glassy Al₁₀Ge₇Te₄₆S₃₇; ML-r2SCAN+rVV10 (remark: a learned potential made the glass); formation energy: -0.24 eV per atom
amorphous Ni42Si58 at 2.487 g/cm³; ML-r2SCAN+rVV10 (remark: a learned potential made the glass); formation energy: -0.10 eV per atom
glassy Ge₃₃Si₄₁Te₂₆; ML-r2SCAN+rVV10 (remark: a learned potential made the glass); formation energy: 0.14 eV per atom
glassy 40.5HfO₂-36.8ZrO₂-14.7Y₂O₃-8Sc₂O₃ (mol%); ML-r2SCAN+rVV10 (remark: a learned potential made the glass); formation energy: -3.77 eV per atom
glassy 59GeO₂-41ZnO (mol%); ML-r2SCAN+rVV10 (remark: a learned potential made the glass); formation energy: -1.69 eV per atom
glassy As₁₉Sb₆₁S₂₀; ML-r2SCAN+rVV10 (remark: a learned potential made the glass); formation energy: 0.03 eV per atom
glassy 56.5Ga₂O₃-14.8In₂O₃-26.1ZnO-2.6Al₂O₃ (mol%); ML-r2SCAN+rVV10 (remark: a learned potential made the glass); formation energy: -1.94 eV per atom
glassy 22Ga₂O₃-34.1MgO-30.5ZnO-13.4SnO₂ (mol%); ML-r2SCAN+rVV10 (remark: a learned potential made the glass); formation energy: -2.10 eV per atom
glassy 86TiO₂·7.5Ta₂O₅·6.5TeO₂; ML-r2SCAN+rVV10 (remark: a learned potential made the glass); formation energy: -3.13 eV per atom
glassy 79.5SiO₂-20.5K₂O (mol%); ML-r2SCAN+rVV10 (remark: a learned potential made the glass); formation energy: -2.83 eV per atom
amorphous Ge61As11S20Se8; ML-r2SCAN+rVV10 (remark: a learned potential made the glass); formation energy: 0.00 eV per atom
glassy P₁₁Se₁₂S₇₇; ML-r2SCAN+rVV10 (remark: a learned potential made the glass); formation energy: 0.01 eV per atom